ML estimates for real and hypothetical materials (not simulated directly).

NaAg(NO$_3$)$_2$ (space group C2/c) by ML-r2SCAN => m$_e$* 2.32 m_e
non-crystalline lanthanum-yttrium-gallium-tellurium (29 at.% La, 20 at.% Y, 6 at.% Ga and 45 at.% Te) by ML-r2SCAN with HSE06's shift (remark: a learned potential made the glass; this method failed a lab check) => predicted E$_{Tauc}$ 2.06 eV
amorphous SiO2/HfO2 with an oxide layer of 75% Ti and 25% Ca by ML-r2SCAN (remark: a learned potential made the glass; this method failed a lab check; the HfO2 is largely crystalline) => ΔV$_T$ -0.266 V
Ti$_4$SiB$_6$ (space group P$\bar{6}$m2), neutral Ti vacancy (VTi), titanium-rich environment by ML-r2SCAN => E$_{form}$ 4.31 eV
Na3AlS3 (space group P21/c), Nb on Al's site by ML-HSE06 (remark: further charges may be stable) => E(+/0) - E$_{VBM}$ 2.19 eV
Cr$_2$SbAuSe$_4$ (space group R3m) by ML-r2SCAN => formation energy per atom -0.49 eV atom⁻¹
Ca$_2$NbO$_4$Br (space group Pbcm) by ML-r2SCANh => high-frequency dielectric constant ε$_∞$ 3.40
LiRa$_2$BiSe (space group P6$_3$/mmc), Se interstitial ($\mathrm{Se_{i}}$) by ML-HSE06 (remark: further charges may be stable) => E(+/0) - E$_{VBM}$ 0.09 eV
La3Co2Ni4 (space group C2/m) by ML-r2SCAN => modulus of rigidity 22.6 GPa
ZrTe$_2$ contact to monolayer BiOBr by ML-r2SCAN+rVV10 with HSE06 band edges (remark: this method failed a lab check) => n-type SBH 0.13 eV
SrB$_2$O$_4$ (strontium metaborate) (space group Pbcn), H atom occupying an O lattice site (HO), in the growth limit that most favours this defect by ML-r2SCAN with HSE06 band edges (remark: further charges may be stable) => defect formation energy E^f for a mid-gap Fermi level 1.60 eV
a-Y$_{0.7}$Al$_{0.3}$O$_{1.09}$N$_{0.27}$ on an InGaSb$_2$ substrate by ML-r2SCAN with hybrid band edges (remark: a learned potential made the glass; this method failed a lab check) => ΔE$_c$ (Y$_{0.7}$Al$_{0.3}$O$_{1.09}$N$_{0.27}$ relative to InGaSb$_2$) 2.54 eV